ML estimates.

NaSbO(OH)4 [P4/mmm]; ML-DFT-r2SCAN (remark: without LO-TO splitting); highest-frequency Γ mode without LO–TO splitting: 3775 cm⁻¹